Estimates from a network trained on simulations (not simulated directly):

ML-r2SCAN+rVV10 and r2SCAN gives CaSr2As2 (Cmc21, orthorhombic) a strongest infrared line's intensity of 258 km/mol.
ML-r2SCAN+U and HSE06 gives SrCo(SeO4)2 (R-3) a strongest infrared line's intensity of 1959 km/mol.
ML-PBEsol+U gives CdCo3Ni2F12 (P21/c) a strongest infrared line's intensity of 747 km/mol.
ML-r²SCAN predicts that KHSeO4 (P21/c, monoclinic) has a strongest infrared line's intensity of 1416 km/mol.
ML-r2SCAN+rVV10 and r2SCAN predicts that SiI4 (I-42m, tetragonal) has a strongest infrared line's intensity of 590 km/mol.
ML-r²SCAN predicts that Bi3LuO6 (P2/c, monoclinic) has a strongest infrared line's intensity of 1655 km/mol.
ML-r2SCAN+U and PBEsol+U gives MnSbO3 (P63/mmc, hexagonal) a strongest infrared line's intensity of 1857 km/mol.
ML-r2SCAN and HSE06 predicts that V2RbSbO8 (Pnma, orthorhombic) has a strongest infrared line's intensity of 2733 km/mol.
ML-r²SCAN gives Bi2Ba2Sb4S7O4 (P312, trigonal) a strongest infrared line's intensity of 4284 km/mol.
ML-r2SCAN+U and PBEsol+U gives Co9VNb3Ca15O40 (P1, triclinic) a strongest infrared line's intensity of 4245 km/mol.
ML-r2SCAN+rVV10 and r2SCAN predicts that AlLiTeSe (Cc, monoclinic) has a strongest infrared line's intensity of 319 km/mol.
ML-r2SCAN+rVV10 and HSE06 predicts that EuBr2 (Pnma, orthorhombic) has a strongest infrared line's intensity of 67 km/mol.
ML-r2SCAN+U+rVV10 and HSE06 gives RbZnCl3 (P63/mmc) a strongest infrared line's intensity of 255 km/mol.
ML-r²SCAN gives Zn3Cd3As4S10 (I-42d) a strongest infrared line's intensity of 1162 km/mol.
ML-r2SCAN+rVV10 and r2SCAN predicts that Li6LaSb3 (C2/m) has a strongest infrared line's intensity of 828 km/mol.
ML-r²SCAN gives Cs2Mo3O10 (C2/c) a strongest infrared line's intensity of 1874 km/mol.
ML-r²SCAN predicts that Hf3Mg2O8 (C2/c, monoclinic) has a strongest infrared line's intensity of 1781 km/mol.
ML-r2SCAN+U and HSE06 gives K2Cr3Br2F6 (P21/c) a strongest infrared line's intensity of 560 km/mol.
ML-r2SCAN+rVV10 and r2SCAN predicts that AlBeCdAgS4 (I-4, tetragonal) has a strongest infrared line's intensity of 1205 km/mol.
ML-r²SCAN gives RhAlSr3O6 (R-3c, rhombohedral) a strongest infrared line's intensity of 1557 km/mol.
ML-r2SCAN+U+rVV10 and HSE06 predicts that NiCsCl3 (P63/mmc, hexagonal) has a strongest infrared line's intensity of 229 km/mol.
ML-r2SCAN+rVV10 and r2SCAN predicts that TiAg2Cs2Te4 (C222, orthorhombic) has a strongest infrared line's intensity of 186 km/mol.
ML-r²SCAN gives CdP2O6 (P-31m, trigonal) a strongest infrared line's intensity of 4732 km/mol.
ML-r²SCAN gives KLiS (P4/nmm) a strongest infrared line's intensity of 426 km/mol.
ML-r2SCAN and HSE06 gives MgCuF6 (R-3, rhombohedral) a strongest infrared line's intensity of 771 km/mol.
ML-r²SCAN gives HfAlSbO6 (P-1, triclinic) a strongest infrared line's intensity of 1183 km/mol.
ML-r²SCAN gives Zr5Mg2O12 (P-1, triclinic) a strongest infrared line's intensity of 2246 km/mol.
ML-r²SCAN predicts that Hf2Ac2O7 (Fd-3m, cubic) has a strongest infrared line's intensity of 5824 km/mol.
ML-r2SCAN+rVV10 and r2SCAN gives SnPdZn2Se4 (I-42m, tetragonal) a strongest infrared line's intensity of 452 km/mol.
ML-r2SCAN+U and HSE06 gives Mg3B4O6F6 (I-43m) a strongest infrared line's intensity of 6057 km/mol.
ML-r²SCAN gives Hg4InGaO7 (P63/mmc) a strongest infrared line's intensity of 2780 km/mol.
ML-r2SCAN+rVV10 and r2SCAN predicts that BiFrTe2 (R-3m, rhombohedral) has a strongest infrared line's intensity of 669 km/mol.